Output of a DFT surrogate for possibly hypothetical materials (not first-principles results):

Sc2Ni2Ge [P4/mbm, #127], neutral Ni vacancy, nickel chemical potential at its upper limit by ML-r²SCAN -> defect formation enthalpy ΔHf 0.70 eV
WPt2 [I41/amd, #141], neutral W vacancy, tungsten chemical potential at its upper limit by ML-r²SCAN -> defect formation enthalpy ΔHf 1.45 eV
octalithium plumbate [R-3, #148], Pb self-interstitial, Δμ at the growth limit of lowest defect ΔHf by ML-r²SCAN with HSE06 band edges (remark: further charges may be stable) -> E_form (EF at midgap) 4.21 eV
(110) cobalt(II) metasilicate surface [C2/c, #15] by ML-r²SCAN+U -> surface energy 0.95 J m⁻²
F-43m ZnSe(100) on Pnma SrCaSn(100) by ML-r²SCAN+rVV10 (remark: this method failed a lab check) -> work of separation per unit area 1.40 J m⁻²
Zn0.5625Cd0.4375Se/Hg0.0625Zn0.875Cd0.0625Se0.4375Te0.5625 on InP(001) by ML-HSE06 + SOC (remark: this method failed a lab check) -> valence band offset of the first layer with respect to the second layer -0.66 eV
Ge2Se5 [P41212, #92] by ML-r²SCAN+rVV10 -> effective mass of a hole (m*h) 2.08 m_e
Rb2CaCdF6 [P4/mbm, #127] by ML-r²SCAN -> bulk modulus 59 GPa
ReRu2Al [P4/mmm] by ML-r²SCAN -> plasma energy ħω_p 5.86 eV
Pd8Au [I4/mmm, #139] by ML-r²SCAN -> shear modulus 48.7 GPa
NaLa2GaS5 [Cmc21, #36], one lanthanum and one sulfur atom with their lattice sites swapped, charge: 0 by ML-r²SCAN+rVV10 -> ΔE for site exchange of a nearby atom pair 6.33 eV
(111) LaCuSn2 surface [Cmcm, #63] by ML-r²SCAN -> work function φ 3.87 eV